Surrogate-model predictions

## HfO₂ (space group Pca2₁, orthorhombic), migration of the Re interstitial, polar orthorhombic, q = 0
ML-DFT-r2SCAN results
migration barrier: 2.36 eV

## monoclinic ZrO₂ (space group P2₁/c, monoclinic), complex of a Ga atom occupying a Zr lattice site and K in an interstitial position
estimated DFT-HSE06 results
binding energy of the complex (isolated defects minus complex) for (Ga_Zr–Kᵢ)⁺¹ formed from Ga_Zr⁰ + Kᵢ⁺¹: 0.65 eV

## Sc₂O₃ (space group Ia-3, cubic), migration of the Ta interstitial, bixbyite, q = +2
surrogate DFT-r2SCAN results
migration barrier: 2.33 eV

## 4H-SiC, complex of a P atom occupying a C lattice site and a Si vacancy defect
surrogate DFT-HSE06 results
remark: shallow levels aren't counted
triple acceptor level (-2/-3) above Ev: 2.78 eV

## Al₂O₃ (space group C2/m, monoclinic), migration of the Ge interstitial, θ-phase, q = +2
surrogate DFT-r2SCAN results
migration barrier: 0.84 eV

## low quartz (SiO₂), complex of an Al atom occupying a Si lattice site and a Cd atom occupying a Si lattice site
ML-DFT-HSE06 results
remark: shallow levels aren't counted
triple acceptor level (-2/-3) above Ev: 4.52 eV

## GaN, complex of a La atom occupying a Ga lattice site and a N vacancy defect
ML-estimated DFT-HSE06 results
binding energy of the complex (isolated defects minus complex) for neutral pair from neutral constituents: 1.31 eV

## HfZrO4 (space group Pc), Al on Hf's site next to Si on Zr's site, an ordered alloy
ML-predicted DFT-HSE06 results
remark: shallow levels aren't counted
transition level (-1/-3) above Ev: 5.26 eV

## Si, diffusion of Si-site Ba via Si vacancies, q = +2
ML-DFT-HSE06 results
migration barrier: 2.42 eV

## GaSb, complex of a Mg atom occupying a Ga lattice site and a Ga vacancy defect
estimated DFT-HSE06 results
binding energy of the complex (isolated defects minus complex) for (Mg_Ga–v_Ga)⁻³ formed from Mg_Ga⁻¹ + v_Ga⁻²: -0.21 eV

## 2H-MoS2 (space group P63/mmc), Mg on Mo's site next to P on Mo's site
ML-predicted DFT-HSE06 results
binding energy of the complex (isolated defects minus complex) for neutral pair from neutral constituents: 0.86 eV

## Cu₂O (space group Pn-3m, cubic), complex of a C atom occupying a Cu lattice site and a Fe atom occupying a Cu lattice site
ML-predicted DFT-HSE06 results
remark: shallow levels aren't counted
donor level (+1/0) above Ev: 0.96 eV

## GaAs, complex of a F atom occupying an As lattice site and Co in an interstitial position
surrogate DFT-HSE06 results
remark: shallow levels aren't counted
transition level (+3/+1) above Ev: 0.23 eV

## CuAu-I ordered InGaAs2 (space group P-4m2), Si on Ga's site next to interstitial Co, an ordered alloy
estimated DFT-HSE06 results
binding energy of the complex (isolated defects minus complex) for (Si_Ga–Coᵢ)⁺² formed from Si_Ga⁺¹ + Coᵢ⁺¹: -0.34 eV

## AlN, complex of a K atom occupying an Al lattice site and a W atom occupying an Al lattice site
ML-predicted DFT-HSE06 results
remark: shallow levels aren't counted
acceptor level (0/-1) above Ev: 3.42 eV

## alpha-quartz GeO₂, complex of a Sb atom occupying a Ge lattice site and a Ti atom occupying a Ge lattice site
ML-DFT-HSE06 results
binding energy of the complex (isolated defects minus complex) for neutral pair from neutral constituents: 0.16 eV

## MgO, complex of Cr in an interstitial position and Mn in an interstitial position
surrogate DFT-HSE06 results
remark: shallow levels aren't counted
acceptor level (0/-1) above Ev: 6.2 eV

## cubic In₂O₃, complex of an I atom occupying an O lattice site and an In vacancy defect
ML-DFT-HSE06 results
remark: shallow levels aren't counted
donor level (+1/0) above Ev: 1.81 eV

## α-SnO (space group P4/nmm, tetragonal), complex of an Ag atom occupying a Sn lattice site and a Sn vacancy defect
estimated DFT-HSE06 results
binding energy of the complex (isolated defects minus complex) for Fermi energy at the conduction band edge: -0.01 eV

## beta-Ga₂O₃ (space group C2/m, monoclinic), complex of a Li atom occupying a Ga lattice site and interstitial O
ML-DFT-HSE06 results
remark: shallow levels aren't counted
double donor level (+2/+1) above Ev: 0.85 eV

## CdTe, complex of an In atom occupying a Cd lattice site and a Ti atom occupying a Cd lattice site
estimated DFT-HSE06 results
remark: shallow levels aren't counted
double donor level (+2/+1) below Ec: 0.96 eV